# Surrogate-model predictions for possibly hypothetical materials

Within ML-r2SCAN, the Zr-Ti-Al-Au compound Zr₂Ti₄Al₆Au₃ (P4/mbm, tetragonal) is found to have a CIELAB lightness L* of 78.